Estimated by a model fitted to DFT

| Crystal | Symmetry | System | Theory | Remark | Result |
|---|---|---|---|---|---|
| Si2N2O | Cmc21 | F on O's site next to interstitial Ni | ML-estimated DFT-HSE06 | shallow levels aren't counted | (3−/−) CTL above the VBM 6.58 eV |
| SeZn | - | As hopping between interstitial positions, net charge 0 | estimated DFT-r2SCAN | - | migration barrier 0.54 eV |
| beta-Ga2O3 | C2/m | C on Ga's site next to Mo on Ga's site | ML-estimated DFT-HSE06 | - | pairing energy ((C$_{\mathrm{Ga}}$-Mo$_{\mathrm{Ga}}$)[2+] formed from C$_{\mathrm{Ga}}$[+] + Mo$_{\mathrm{Ga}}$[+], > 0 is attractive) 0.19 eV |
| Si | - | Ta$_{\mathrm{Si}}$-Na$_{\mathrm{i}}$ pair | ML-DFT-HSE06 | - | pairing energy (Fermi energy at mid-gap, > 0 is attractive) -0.18 eV |
| bixbyite In$_{2}$O$_{3}$ | - | K$_{\mathrm{i}}$-O$_{\mathrm{i}}$ pair | estimated DFT-HSE06 | shallow levels aren't counted | (−/+) CTL above the VBM 2.01 eV |
| θ-Al$_{2}$O$_{3}$ | - | Br$_{\mathrm{O}}$-Cd$_{\mathrm{Al}}$ pair | ML-estimated DFT-HSE06 | - | pairing energy ((Br$_{\mathrm{O}}$-Cd$_{\mathrm{Al}}$)[+] formed from Br$_{\mathrm{O}}$[+] + Cd$_{\mathrm{Al}}$[0], > 0 is attractive) 1.07 eV |
| 2H-MoS$_{2}$ | - | Al$_{\mathrm{Mo}}$-Br$_{\mathrm{S}}$ pair | ML-DFT-HSE06 | - | pairing energy ((Al$_{\mathrm{Mo}}$-Br$_{\mathrm{S}}$)[−] formed from Al$_{\mathrm{Mo}}$[2−] + Br$_{\mathrm{S}}$[+], > 0 is attractive) 1.18 eV |
| monoclinic HfO2 | P21/c | In on Hf's site next to interstitial N | surrogate DFT-HSE06 | shallow levels aren't counted | (2+/3+) CTL above the VBM 0.12 eV |
| alpha-quartz SiO2 | P3221 | Be on Si's site next to interstitial Li | ML-estimated DFT-HSE06 | shallow levels aren't counted | (0/+) CTL above the VBM 0.83 eV |
| rhombohedral LiO$_{3}$Ta | - | Ba hopping between interstitial positions, doubly positive | ML-estimated DFT-r2SCAN | - | migration barrier 2.3 eV |
| zinc-blende InP | F-43m | Cl on P's site next to F on P's site | estimated DFT-HSE06 | - | pairing energy ((Cl$_{\mathrm{P}}$-F$_{\mathrm{P}}$)[4+] formed from Cl$_{\mathrm{P}}$[2+] + F$_{\mathrm{P}}$[2+], > 0 is attractive) -0.79 eV |
| anatase O$_{2}$Ti | - | vanadium hopping between interstitial positions, triply positive | ML-DFT-r2SCAN | - | migration barrier 1.21 eV |
| GaN | - | C$_{\mathrm{i}}$-N$_{\mathrm{i}}$ pair | ML-predicted DFT-HSE06 | shallow levels aren't counted | (+/2+) CTL above the VBM 0.74 eV |
| hexagonal BN | - | Sr$_{\mathrm{B}}$-Y$_{\mathrm{B}}$ pair | ML-estimated DFT-HSE06 | shallow levels aren't counted | (0/+) CTL above the VBM 1.88 eV |
| 4H-CSi | P6$_{3}$mc, hexagonal | Mg replacing Si complexed with a vanadium interstitial defect | estimated DFT-HSE06 | - | pairing energy ((Mg$_{\mathrm{Si}}$-vanadium$_{\mathrm{i}}$)[−] formed from Mg$_{\mathrm{Si}}$[2−] + vanadium$_{\mathrm{i}}$[+], > 0 is attractive) 1.89 eV |
| AlN | - | Ca$_{\mathrm{Al}}$-Mn$_{\mathrm{Al}}$ pair | ML-DFT-HSE06 | shallow levels aren't counted | (+/2+) CTL above the VBM 0.1 eV |
| InGaZnO4 | P2/m | Br on O's site next to Hf on Zn's site, an ordered alloy | surrogate DFT-HSE06 | - | pairing energy ((Br$_{\mathrm{O}}$-Hf$_{\mathrm{Zn}}$)[3+] formed from Br$_{\mathrm{O}}$[+] + Hf$_{\mathrm{Zn}}$[2+], > 0 is attractive) -0.79 eV |
| zircon-type HfO$_{4}$Si | - | Zn hopping between interstitial positions, singly positive | ML-estimated DFT-HSE06 | - | migration barrier 0.15 eV |
| OZn | - | Hf$_{\mathrm{Zn}}$-N$_{\mathrm{O}}$ pair | surrogate DFT-HSE06 | shallow levels aren't counted | (+/2+) CTL above the VBM 0.09 eV |
| AsGa | - | Cl$_{\mathrm{As}}$-V$_{\mathrm{As}}$ pair | surrogate DFT-HSE06 | - | pairing energy (neutral pair from neutral constituents, > 0 is attractive) 1.4 eV |
| ordered Hf$_{0.5}$Zr$_{0.5}$O$_{2}$ | Pc, monoclinic | Al$_{\mathrm{Zr}}$-Ge$_{\mathrm{Zr}}$ pair, alloy in an ordered configuration | surrogate DFT-HSE06 | shallow levels aren't counted | (0/+) CTL above the VBM 0.8 eV |
| beta-N$_{4}$Si$_{3}$ | - | Ga$_{\mathrm{Si}}$-S$_{\mathrm{N}}$ pair | ML-DFT-HSE06 | - | pairing energy ((Ga$_{\mathrm{Si}}$-S$_{\mathrm{N}}$)[2−] formed from Ga$_{\mathrm{Si}}$[−] + S$_{\mathrm{N}}$[−], > 0 is attractive) -0.11 eV |
| monoclinic ZrO2 | P21/c | N on O's site next to interstitial vanadium (V, which isn't a vacancy) | ML-estimated DFT-HSE06 | - | pairing energy ((N$_{\mathrm{O}}$-vanadium$_{\mathrm{i}}$)[6+] formed from N$_{\mathrm{O}}$[3+] + vanadium$_{\mathrm{i}}$[3+], > 0 is attractive) -0.87 eV |
| 2H-Se$_{2}$W | - | Te$_{\mathrm{Se}}$-V$_{\mathrm{W}}$ pair | ML-DFT-HSE06 | shallow levels aren't counted | (0/+) CTL above the VBM 0 eV |